Estimates, from a fitted model

Table. ML-estimated Young's modulus [GPa].
AgCoPS4 [Pnma] is 50
gallium chloride (GaCl) is 25
Sn0.7Ga0.3 intermetallic is 63
titanium niobium carbide (Ti0.95Nb0.05C) is 460
Ti3Si0.18Sn0.82C2 is 290
Yb2Er2Lu2Si6Se21 is 53
copper silicide (Cu3Si) is 170
HfAs2O7 is 110